| formula | space group | system | method | result |
|---|---|---|---|---|
| MgZn7Se8 | F-43m, cubic | Mg_Zn–Zn_Mg double antisite, charge: 0 | ML-r²SCAN | energy to exchange two nearby atoms -0.11 eV |
| In2Nb3W3O12 | P4/mmm, tetragonal | - | ML-r²SCAN | energy of formation -2.12 eV/atom |